Surrogate-model predictions

Task: estimate the ML-predicted r²SCAN result for migration of the I(O)–V(O) pair in polar orthorhombic HfO2 (+3 charge state).
Answer: migration barrier 2.22 eV